Machine-learning estimates, not calculations

At the ML-r²SCAN+rVV10 level, tetragonal MnPd(001) on top of half-Heusler LiAlGe(110) (remark: this method failed a lab check: work of separation) shows a work of separation of 2.55 J/m².

At the ML-r²SCAN+rVV10 level, orthorhombic Ti₉Se₂(010) on top of rhombohedral B(011̄2) (remark: this method failed a lab check: work of separation) shows a work of separation of 3.24 J/m².